Estimated by a model fitted to DFT

surrogate r2SCAN+rVV10 run on P4̄2₁c Pd₄S(110) grown on Pm3̄m YbHg(100) finished: work of separation = 3.71 J m⁻²
surrogate r2SCAN+rVV10 run on P4₁32 Nb₃Al₂C(100) grown on R3̄ BaSnF₆(011̄2) (remark: this method failed a lab check: work of separation) finished: work of separation = 1.41 J m⁻²
surrogate r2SCAN+rVV10 run on I4/mmm In(110) grown on I4₁md NbAs(103) finished: work of separation = 1.37 J m⁻²
surrogate r2SCAN+rVV10 run on Pm3̄m HfRu(100) grown on Pnna GeAsSe(001) (remark: this method failed a lab check: work of separation) finished: work of separation = 2.74 J m⁻²
surrogate r2SCAN+rVV10 run on P63/m Ti3Se4(10-10) on P6/mmm NbB2(11-20) finished: work of separation = 1.97 J m⁻²
surrogate r2SCAN+rVV10 run on Pm-3m Cu3Au(111) on Fm-3m PtIn2(110) finished: work of separation = 2.28 J m⁻²
surrogate r2SCAN+rVV10 run on P3̄m1 Ni₂In₃(101̄0) grown on Fm3̄m PbS(100) (remark: this method failed a lab check: work of separation) finished: work of separation = 1.11 J m⁻²
surrogate r2SCAN+rVV10 run on R3̄m KPrO₂(101̄4) grown on P2₁/m ZrS₃(001) finished: work of separation = 0.6 J m⁻²
surrogate r2SCAN+rVV10 run on Cmce BaB2Se6(001) on Fm-3m NaCl(110) finished: work of separation = 0.24 J m⁻²
surrogate r2SCAN+rVV10 run on Sr(001) on PbO(001) (litharge structure) (remark: this method failed a lab check: a work of adhesion's change between two substrates) finished: work of separation = 0.4 J m⁻²
surrogate r2SCAN+rVV10 run on Im-3m K(110) on F-43m InSb(110) (remark: this method failed a lab check: work of separation) finished: work of separation = 0.79 J m⁻²
surrogate r2SCAN+rVV10 run on Cmcm HfGe₂(010) grown on Fm3̄m Ag(111) finished: work of separation = 2.17 J m⁻²
surrogate r2SCAN+rVV10 run on Cmmm Nb₅B₆(010) grown on Fm3̄m CaTe(100) (remark: this method failed a lab check: work of separation) finished: work of separation = 1.69 J m⁻²
surrogate r2SCAN+rVV10 run on Fm3̄m ZrN(100) grown on Pm3̄m Sr₃SnO(100) finished: work of separation = 1.25 J m⁻²
surrogate r2SCAN+rVV10 run on Pm3̄m TiRe(111) grown on R3m KBrO₃(112̄0) (remark: this method failed a lab check: work of separation) finished: work of separation = 5.51 J m⁻²
surrogate r2SCAN+rVV10 run on P4₂/mnm IrO₂(100) grown on Pm3̄m CoGa(111) finished: work of separation = 3.16 J m⁻²
surrogate r2SCAN+rVV10 run on Pbam Y4C5(100) on Pmmn CuTe(001) finished: work of separation = 1.18 J m⁻²
surrogate r2SCAN+rVV10 run on P4/mmm NbRu(101) grown on C2/m Ga₂O₃(100) (remark: this method failed a lab check: work of separation) finished: work of separation = 1.87 J m⁻²
surrogate r2SCAN+rVV10 run on Fd-3m Ti2C(100) on Pm-3m CsCl(100) (remark: this method failed a lab check: work of separation) finished: work of separation = 0.88 J m⁻²
surrogate r2SCAN+rVV10 run on Pm-3m CsPbCl3(110) on P-4m2 AlInAs2(112) [zincblende (110)] finished: work of separation = 0.54 J m⁻²
surrogate r2SCAN+rVV10 run on R-3m Y2C(10-14) on Im-3m Nb(100) finished: work of separation = 2.51 J m⁻²
surrogate r2SCAN+rVV10 run on Fm3̄m Au(111) grown on Pm3̄m VTc(110) finished: work of separation = 3.51 J m⁻²
surrogate r2SCAN+rVV10 run on P6₃mc CdSe(101̄0) grown on P2₁/c NdCuS₂(001) finished: work of separation = 0.63 J m⁻²
surrogate r2SCAN+rVV10 run on P3̄m1 TiS₂(0001) grown on Fd3̄m MgAl₂O₄(100) finished: work of separation = 0.24 J m⁻²